| Formula | Symmetry | Functional | Modulus of rigidity [GPa] |
|---|---|---|---|
| tetragonal Ir3CuBe2Zn | I4mm, #107 | ML-r2SCAN meta-GGA | 108 |
| orthorhombic Al3FeGe2Ir6 | Cmcm, #63 | ML-r2SCAN meta-GGA | 90 |
| cubic CaZn | Pm-3m, #221 | ML-GGA-PBEsol | 23.8 |
| monoclinic YZn2In2 | Pm, #6 | ML-r2SCAN meta-GGA | 38.0 |
| Sr3Al8Si4Ni8 | R3 | ML-r2SCAN meta-GGA | 68 |
| tetragonal K2MgSiO4 | P4/nbm, #125 | ML-r2SCAN+rVV10 | 36.1 |
| orthorhombic ZrBe2C2 | Pnnm, #58 | ML-r2SCAN meta-GGA | 182 |
| rhombohedral Zr3Os3GeP2 | R3c, #161 | ML-r2SCAN meta-GGA | 103 |
| triclinic MnSb3C8N8H20F24 | P1, #1 | ML-r2SCAN+rVV10 | 8.4 |
| monoclinic Cu4Be | C2/m, #12 | ML-r2SCAN meta-GGA | 53 |
| Au4SnCa | P-3m1 | ML-r2SCAN meta-GGA | 16.1 |
| triclinic Mg3Zn2Ga2Hg2Te10 | P-1, #2 | ML-r2SCAN+rVV10 | 16.1 |
| monoclinic Li4ScPd2F15 | Cm, #8 | ML-r2SCAN meta-GGA | 25.0 |
| monoclinic NaLiCdSiSe4 | Pc, #7 | ML-r2SCAN+rVV10 | 11.1 |
| rhombohedral NaCuF2 | R-3m, #166 | ML-r2SCAN meta-GGA | 14.5 |
| rhombohedral CuZrO3 | R-3, #148 | ML-HSE06 hybrid DFT | 48.1 |
| tetragonal Bi4Mo | I4/m, #87 | ML-r2SCAN meta-GGA | 16.7 |
| cubic La2Pd6Cu | Fm-3m, #225 | ML-r2SCAN meta-GGA | 32.5 |
| triclinic MgCr3(SO4)3(SeO4)3 | P1, #1 | ML-r2SCAN+U | 34.8 |
| hexagonal Ti6PdSb2 | P-62m, #189 | ML-r2SCAN meta-GGA | 60 |
| monoclinic K6Fe2CoB6O16 | P21/c, #14 | ML-r2SCAN+U | 27.0 |
| trigonal DyIn2Ir3 | P-3m1, #164 | ML-GGA-PBEsol | 60 |
| monoclinic Ag2BeGeSe4 | Pc, #7 | ML-r2SCAN+rVV10 | 18.8 |
| trigonal Mg3Be9N8 | P-3m1, #164 | ML-r2SCAN meta-GGA | 173 |